Estimates, from a fitted model

For each compound: ML-estimated linear expansion coefficient [×10⁻⁶ K⁻¹]; ML-estimated volume per atom [Å³]
CeGaP: 13, 22.4
CoC2: 7.3, 8.31
Zn0.5Cd0.5Cl2 [R-3m]: 21, 24.9
H3C2Cl9: 37, 20.9
Sr0.99Ca0.01: 23, 56.4
Zn2MnO4 [Cmmm]: 11, 10.47
RuIn4: 14, 22.8
AlFe0.02Ga0.98O3: 6.5, 9.40